Estimates for ideal, clean interfaces

Q: What does ML-predicted r2SCAN+rVV10 give for Pnma MoGe2(001) on Fm-3m Rb2PtCl6(111) (remark: this method failed a lab check: work of separation)?
A: The work of separation is 0.95 J/m2.

Task: estimate the ML-predicted r2SCAN+rVV10 result for the PrPt2(100) [Fd-3m]/AuSn(10-10) [P63/mmc] interface.
Answer: work of separation 2.42 J/m2

Q: What does ML-predicted r2SCAN+rVV10 give for the NiGe(001) [Pnma]/Be(10-10) [P63/mmc] interface?
A: The work of separation is 2.38 J/m2.

Task: estimate the ML-predicted r2SCAN+rVV10 result for Pm-3m AuZn(111) on P63/mmc CuS(0001).
Answer: work of separation 1.52 J/m2

Task: estimate the ML-predicted r2SCAN+rVV10 result for the Mo2GaC(0001) [P63/mmc]/Zr5Ge3(0001) [P63/mcm] interface.
Answer: work of separation 4.42 J/m2

Task: estimate the ML-predicted r2SCAN+rVV10 result for the Cr2AlC(10-10) [P63/mmc]/Sn(100) [I41/amd] interface.
Answer: work of separation 1.49 J/m2

Q: What does ML-predicted r2SCAN+rVV10 give for the Ti3AlC(100) [Pm-3m]/Au(100) [Fm-3m] interface?
A: The work of separation is 3.88 J/m2.

Q: What does ML-predicted r2SCAN+rVV10 give for the Co2AlSi2(11-20) [P-3m1]/BaHCl(001) [P4/nmm] interface (remark: this method failed a lab check: work of separation)?
A: The work of separation is 0.38 J/m2.

Task: estimate the ML-predicted r2SCAN+rVV10 result for the Cu2CdSiTe4(103) [I-42m]/NaRhO2(0001) [R-3m] interface.
Answer: work of separation 0.76 J/m2

Task: estimate the ML-predicted r2SCAN+rVV10 result for the Mo(110) [Im-3m]/Ta3N5(110) [Cmcm] interface (remark: this method failed a lab check: work of separation).
Answer: work of separation 2.92 J/m2

Task: estimate the ML-predicted r2SCAN+rVV10 result for P63/mmc MoTe2(0001) on P-62m NaO(10-10).
Answer: work of separation 0.43 J/m2

Q: What does ML-predicted r2SCAN+rVV10 give for the LiNbO2(0001) [P63/mmc]/Na2PtO2(011) [Immm] interface?
A: The work of separation is 1.84 J/m2.